Machine-learning estimates for materials that may not exist (not first-principles results).

[ML-HSE06 with spin–orbit coupling] In₀.₂₅Ga₀.₇₅As₀.₄₃₇₅P₀.₅₆₂₅–ZnSSe (87.5% Se) heterointerface, strained to GaAs (001) (remark: this method failed a lab check): hole barrier from the first layer into the second = 0.71 eV
[ML-HSE06 with spin–orbit coupling] Al0.5Ga0.5As/Al0.8125Ga0.1875P on GaAs(001) (remark: this method failed a lab check): hole barrier from the first layer into the second = 0.52 eV
[ML-HSE06 with spin–orbit coupling] AlGaAs (12.5% Al)–GaPSb (50% Sb) heterointerface, strained to GaAs (001) (remark: this method failed a lab check): hole barrier from the first layer into the second = -0.48 eV
[ML-HSE06 with spin–orbit coupling] Zn₀.₄₃₇₅Mg₀.₅₆₂₅S₀.₆₈₇₅Te₀.₃₁₂₅–AlGaAs (25% Al) heterointerface, strained to ZnS₀.₈₇₅Se₀.₁₂₅ (001) (remark: this method failed a lab check): hole barrier from the first layer into the second = -0.69 eV
[ML-HSE06 with spin–orbit coupling] In0.25Al0.125Ga0.625N/In0.3125Al0.1875Ga0.5N on ZnO(10−10) (remark: this method failed a lab check): hole barrier from the first layer into the second = -0.05 eV
[ML-HSE06 with spin–orbit coupling] InAs/Al0.625Ga0.375As on InP(001) (remark: this method failed a lab check): hole barrier from the first layer into the second = 0.31 eV
[ML-HSE06 with spin–orbit coupling] AlAsP (93.75% P)–GaAs heterointerface, strained to AlP (001) (remark: this method failed a lab check): hole barrier from the first layer into the second = -1.26 eV
[ML-HSE06 with spin–orbit coupling] In₀.₅Al₀.₅As₀.₆₂₅Sb₀.₃₇₅–Al₀.₈₁₂₅Ga₀.₁₈₇₅As₀.₁₈₇₅P₀.₈₁₂₅ heterointerface, strained to Zn₀.₀₆₂₅Cd₀.₉₃₇₅Se (110) (remark: this method failed a lab check): hole barrier from the first layer into the second = 0.45 eV
[ML-HSE06 with spin–orbit coupling] In0.5625Ga0.4375P/GaAs0.0625P0.9375 on GaAs0.0625P0.9375(001) (remark: this method failed a lab check): hole barrier from the first layer into the second = 0.19 eV
[ML-HSE06 with spin–orbit coupling] In0.125Ga0.875As/In0.25Al0.75As0.5625Sb0.4375 on InP(001) (remark: this method failed a lab check): hole barrier from the first layer into the second = 0.02 eV
[ML-HSE06 with spin–orbit coupling] InAsP (50% P)–In₀.₆₂₅Ga₀.₃₇₅As₀.₅₆₂₅Sb₀.₄₃₇₅ heterointerface, strained to AlSb (001) (remark: this method failed a lab check): hole barrier from the first layer into the second = -0.39 eV
[ML-HSE06 with spin–orbit coupling] AlGaAs (68.75% Al)–In₀.₁₂₅Ga₀.₈₇₅As₀.₇₅P₀.₂₅ heterointerface, strained to GaAs (001) (remark: this method failed a lab check): hole barrier from the first layer into the second = -0.32 eV
[ML-HSE06 with spin–orbit coupling] MgTe/In0.25Al0.75Sb on GaSb(001) (remark: this method failed a lab check): hole barrier from the first layer into the second = -1.31 eV
[ML-HSE06 with spin–orbit coupling] Si0.6875Ge0.21875Sn0.09375/In0.125Al0.875As on GaAs(110) (remark: this method failed a lab check): hole barrier from the first layer into the second = 0.63 eV
[ML-HSE06 with spin–orbit coupling] In0.625Ga0.375As0.5625P0.4375/In0.6875Ga0.3125As on In0.375Al0.625Sb(001) (remark: this method failed a lab check): hole barrier from the first layer into the second = -0.05 eV
[ML-HSE06 with spin–orbit coupling] In0.0625Al0.625Ga0.3125N/GaN on GaN(10−10) (remark: this method failed a lab check): hole barrier from the first layer into the second = -0.33 eV